Machine-learning estimates, not calculations

| Compound | Symmetry | Case | Theory | Remark | Result |
|---|---|---|---|---|---|
| rhombohedral LaAlO3 | - | single Na atom replacing La immediately neighbouring a single As atom replacing O | surrogate HSE06 | - | stabilization energy of the pair in As_O(0) + Na_La(-2) → As_O–Na_La(-2) 0.44 eV |
| zinc-blende GaAs | - | Zr_Ga-Cu_i pair | surrogate HSE06 | - | binding energy when E_F lies at mid-gap -0.12 eV |
| monoclinic HfO2 | - | Na at a site normally held by Hf and Fe at an interstitial site side by side | ML-predicted HSE06 | shallow levels aren't counted | energy of the +3/+2 transition above the valence band top 0.54 eV |
| bulk 2H-MoS2 | - | Mn interstitial beside Cl at a S site | ML-predicted HSE06 | shallow levels aren't counted | +2/+1 level, VBM-referenced 0.56 eV |
| ZnO | P63mc | interstitial B atom [-1], wurtzite | ML-HSE06 | - | migration barrier 1.42 eV |
| zinc-blende SiGe | F-43m | interstitial Li next to interstitial Li, an ordered alloy | estimated HSE06 | shallow levels aren't counted | transition level above valence band (+2/0) 0.93 eV |
| diamond | - | La_C-Mg_C complex | ML-estimated HSE06 | - | energy lowering upon pairing, La_C(0) + Mg_C(0) → La_C–Mg_C(0) 7.1 eV |
| silicon | - | +1 state of the Cr interstitial | surrogate r2SCAN | - | diffusion barrier 0.79 eV |
| monoclinic ZrO2 | P21/c | Ti on Zr's site next to interstitial K | ML-estimated HSE06 | - | binding energy, neutral complex from neutral partners 2.15 eV |
| GaP | F-43m | migration of interstitial Lu, zinc-blende, charge +3 | ML-estimated r2SCAN | - | migration energy 1.67 eV |
| wurtzite GaN | - | Ni on Ga's site next to S on N's site | surrogate HSE06 | - | binding energy with pair and constituents neutral 3.16 eV |
| ZnS | - | As substituting Zn and migrating via a Zn vacancy in charge state +1, zinc-blende | ML-HSE06 | - | migration enthalpy 2.18 eV |
| CuAu-type InGaAs2 | - | vacancy on the As site paired with interstitial Na, an ordered alloy | ML-predicted HSE06 | shallow levels aren't counted | +2/0 charge-state transition energy above the VBM 0.46 eV |
| 4H-SiC | - | complex of a N atom occupying a Si site and a Sc atom occupying a C site | ML-HSE06 | shallow levels aren't counted | E(0/-1) − E_VBM 2.58 eV |
| hafnon, HfSiO4 | - | nearest-neighbor pair of a Sr_Hf substitution and Al in place of one Hf atom | ML-HSE06 | - | energy gain upon Al_Hf(-1) + Sr_Hf(0) → Al_Hf–Sr_Hf(-1) 1.12 eV |
| Hf0.5Zr0.5O2 in hafnia's polar orthorhombic form, with Hf and Zr in alternate (001) planes | - | 1NN complex of Si occupying one Zr site with the Ga-on-Hf substitution | surrogate HSE06 | - | fixed-charge binding energy for Ga_Hf(-1) + Si_Zr(0) → Ga_Hf–Si_Zr(-1) 0.49 eV |
| GeO2 | P3121 | vanadium migration by the interstitial mechanism, α-quartz, charge +1 | estimated r²SCAN | - | migration barrier 1.21 eV |
| bixbyite In2O3 | Ia-3 | C on O's site next to Cu on In's site | ML-HSE06 | shallow levels aren't counted | ε(+4/+2) above the valence band maximum 1.76 eV |
| wurtzite AlN | - | substitutional Be on the Al sublattice paired with Fe on the Al site | surrogate HSE06 | shallow levels aren't counted | 0/-1 level, VBM-referenced 1.19 eV |
| 2H-WS2 | P63/mmc | complex of the Se-on-S substitution and N occupying one S site at nearest-neighbour separation | ML-predicted HSE06 | shallow levels aren't counted | 0/-1 level below the conduction band minimum 1.35 eV |
| Ge | - | interstitial Hf in charge state +1, diamond-cubic | ML-r2SCAN | - | hopping barrier for long-range diffusion 1.81 eV |
| zinc-blende CdTe | - | interstitial Pd atom with charge +1 | ML-r2SCAN | - | migration enthalpy 0.35 eV |
| InGaZnO4 | P2/m | B_In-Si_In pair, an ordered alloy | estimated HSE06 | shallow levels aren't counted | +2/+1 level relative to the VBM 0.3 eV |
| Y3Al5O12 | - | -2 state of interstitially diffusing S, garnet | estimated HSE06 | - | migration enthalpy 1.13 eV |
| wurtzite BeO | P63mc | empty Be lattice site next to substitutional Fe on the Be site | estimated HSE06 | shallow levels aren't counted | location of ε(-1/-2) above the valence band edge 4.88 eV |
| hexagonal La2O3 | - | O interstitial and Ag on the La sublattice side by side | ML-estimated HSE06 | - | binding energy (positive if they attract) (Fermi level at the conduction band's bottom) 0 eV |
| alpha-Al2O3 | R-3c | vacancy of Al next to interstitial vanadium (V, which isn't a vacancy) | estimated HSE06 | - | complex binding energy (positive = bound) for V_{Al}³⁻ + vanadium_{i}⁰ → (V_{Al}-vanadium_{i})³⁻ 1.07 eV |
| β-Ga2O3 | - | substitutional Ta on the Ga site as a nearest neighbour of an extra Be atom between lattice sites | estimated HSE06 | shallow levels aren't counted | transition level above valence band (+3/+2) 2.9 eV |
| zinc-blende InP | F-43m | Be_In-Ca_In pair | ML-predicted HSE06 | shallow levels aren't counted | depth of the 0/-2 level below the CBM 1.11 eV |
| β-Si3N4 | - | 1NN complex of substitutional Br on the N site with substitutional Al on the Si site | ML-HSE06 | shallow levels aren't counted | ε(+1/-1) measured down from the conduction band edge 1.81 eV |
| zinc-blende BAs | - | Ag occupying one B site as a nearest neighbour of one Si atom in place of a host B atom | surrogate HSE06 | - | defect-pair binding energy for Ag_B(0) + Si_B(+1) → Ag_B–Si_B(+1) 0.2 eV |
| tetragonal SrTiO3 | - | one Cu atom in place of a host Ti atom and Na at a site normally held by Sr side by side | ML-predicted HSE06 | - | equilibrium binding energy at the host's own trapped hole's level 0.28 eV |